# Approximate values from a learned model for possibly hypothetical materials (not simulated directly)

| crystal | space group | system | method | remark | result |
|---|---|---|---|---|---|
| FrHF$_2$ | I4/mcm, no. 140 | - | ML-DFT (r2SCAN) | - | optical permittivity ε$_{opt}$ 2.14 |
| MnPt$_2$Zn$_2$ | Cmmm, no. 65 | zinc–platinum anti-site defect pair, charge: 0 | ML-DFT (r2SCAN) | - | ΔE for site exchange of a nearby atom pair 0.93 eV |
| In$_{0.0625}$Ga$_{0.9375}$As$_{0.625}$Sb$_{0.375}$/Hg$_{0.0625}$Zn$_{0.9375}$Se$_{0.375}$Te$_{0.625}$ heterojunction grown on InP(110) | - | - | ML-HSE06 + spin-orbit coupling | this method failed a lab check | valence band offset of In$_{0.0625}$Ga$_{0.9375}$As$_{0.625}$Sb$_{0.375}$ with respect to Hg$_{0.0625}$Zn$_{0.9375}$Se$_{0.375}$Te$_{0.625}$ 0.57 eV |
| Cu$_2$MgGeTeSe$_3$ | Cm, no. 8 | - | ML-r²SCAN+rVV10 | - | average lattice thermal conductivity κ$_L$ at room temperature without isotope scattering (Boltzmann transport equation, r2SCAN) 4.7 W/mK |
| copper germanium telluride (121) (Imm2) contact on potassium antimonide (10$\bar{1}$0) (P6$_3$/mmc), coincidence cell 4 | - | - | ML-r²SCAN+rVV10 with HSE06 band edges | this method failed a lab check | Schottky barrier height for electrons 0.47 eV |
| CaAg6Ga4 | P-6m2 | - | ML-DFT (r2SCAN) | - | modulus of rigidity (G) 20.7 GPa |
| SrPb2HgF8 | Pmmm | (101) surface, from the bulk band edges | ML-hybrid DFT (HSE06) | - | VBM depth below vacuum 7.64 eV |
| Al$_{0.75}$Ga$_{0.25}$As$_{0.25}$Sb$_{0.75}$/gallium antimonide heterojunction grown on In$_{0.9375}$Ga$_{0.0625}$P(001) | - | - | ML-HSE06 + spin-orbit coupling | this method failed a lab check | valence band offset of Al$_{0.75}$Ga$_{0.25}$As$_{0.25}$Sb$_{0.75}$ with respect to GaSb -0.54 eV |
| VPt$_4$Pd$_3$ | I4/mmm, no. 139 | - | ML-DFT (r2SCAN) | - | plasma frequency 4.05 eV |
| MgMo4Rh5 | P4/mmm | - | ML-DFT (r2SCAN) | - | r2SCAN plasma frequency 6.48 eV |
| KSb(VO$_4$)$_2$ | P$\bar{3}$, no. 147 | - | ML-r²SCAN+rVV10 | - | estimated energy gap 3.35 eV |
| bilayer GeAs2 | - | - | ML-r²SCAN+rVV10 | this method failed a lab check | separation energy per unit area 0.319 J m-2 |